At the ML-r2SCAN+rVV10 level, a (001)-oriented surface of Cs2HgCl4 (cesium tetrachloromercurate) (Pnma) shows an ionization energy of 6.31 eV. According to ML-r2SCAN+rVV10, a (100)-oriented surface of Rb2LaYS4 (P2/m) has an ionization energy of 4.22 eV. At the ML-r2SCAN+rVV10 level, a (001)-oriented surface of In2Se5 (I4/m) shows an ionization energy of 5.93 eV. At the ML-r2SCAN level, a (001)-oriented surface of NaKMgF4 (I-4) shows an ionization energy of 7.65 eV. At the ML-r2SCAN+rVV10 level, a (01-12)-oriented surface of AuAlS2 (R-3m) shows an ionization energy of 6.13 eV. According to ML-r2SCAN+rVV10, a (110)-oriented surface of Bi2Ti2O7 (bismuth pyrotitanate) (P2_12_12_1) has an ionization energy of 6.10 eV. According to ML-r2SCAN, the (010) surface of K3Zn2Be8B3O16 (Pc) has an ionization energy of 5.14 eV. According to ML-r2SCAN+U, the (331) surface of Rb3MoF6 (Fm-3m) has an ionization energy of 3.47 eV.